crystal & symmetry & functional & remark & result \\
\hline
stack with a mixed oxide of boron (75%) and aluminum (25%) between amorphous SiO2 and amorphous HfO2 & - & ML-r2SCAN & a learned potential made the glass; this method failed a lab check; the HfO2 is largely crystalline & threshold voltage shift -0.11 V \\
Pd8Ag2Al3Sc2Ca & P-42m & ML-r2SCAN & - & shear modulus G 35 GPa \\